crystal & symmetry & system & theory & remark & result \\
\hline
AlAs3KLi2Na3 & P-1, no. 2 & - & ML-DFT (r2SCAN) & - & atomic volume 22.4 Å^3/atom \\
MgY3 & P63/mmc, no. 194 & - & ML-DFT (r2SCAN) & - & ρ·λ 25.9 ×10⁻¹⁶ Ω m² \\
BaCa2Ga2In2 & R-3m, no. 166 & - & ML-DFT (r2SCAN) & - & solar absorptance α_s (opaque) 47.4 % \\
22.5In2O3-22.5Ga2O3-30.4ZrO2-24.6ZnO glass (mol%) & - & - & ML-r2SCAN+rVV10 & a learned potential made the glass & average bond length 2.052 angstrom \\
PtRhY & F-43m, no. 216 & - & ML-DFT (r2SCAN) & - & cohesive energy with SOC 5.81 eV atom⁻¹ \\
Y4Ir7Pb6 & Im-3m & - & ML-DFT (r2SCAN) & - & density of states at the Fermi level 0.355 per eV per atom \\
Cu8In2Zn & Immm, no. 71 & - & ML-DFT (r2SCAN) & - & resistivity–mean free path product along the best axis 8.7 ×10⁻¹⁶ Ω m² \\
ClN3Pa2 & P42/mcm, no. 132 & Vac_N⁰ center & ML-DFT (r2SCAN) & - & M_tot(with vacancy) − M_tot(pristine) 0.419 μ_B \\